Estimated by a model fitted to DFT

[ML-estimated r2SCAN+rVV10] cubic SrZrO3(110) with a TiO2(110) (P4_2/mnm) overlayer: work of separation = 1.1 J/m²
[ML-estimated r2SCAN+rVV10] tetragonal MnPd(001) with a tetragonal PaAs2(001) overlayer: work of separation = 3.55 J/m²
[ML-estimated r2SCAN+rVV10] chalcopyrite AgAlTe2(101) with an orthorhombic Cu3Sn(100) overlayer (remark: this method failed a lab check: work of separation): work of separation = 0.92 J/m²
[ML-estimated r2SCAN+rVV10] Fm-3m YSe(100) on Pm-3m Ni3Si(110): work of separation = 2.48 J/m²